Machine-learning estimates, not calculations

When a H interstitial defect next to a Ge atom occupying a Zn lattice site in OZn is calculated with ML-estimated DFT-HSE06, the association energy for Ge$_{\mathrm{Zn}}^{2+}$ + H$_{\mathrm{i}}^{+}$ -> (Ge$_{\mathrm{Zn}}$-H$_{\mathrm{i}}$)$^{3+}$ (energy released on pairing) is -0.97 eV.